# A fitted model's guesses for known or invented materials

Formula & Space group & Theory & Result \\
\hline
Ga3NiZr4 & Pmm2, No. 25 & ML-DFT (r2SCAN) & average elastic wave velocity v_m 3.3 km s⁻¹ \\
Pt3MnLa2B4 & P-4m2, No. 115 & ML-DFT (r2SCAN) & T_MF 544 K \\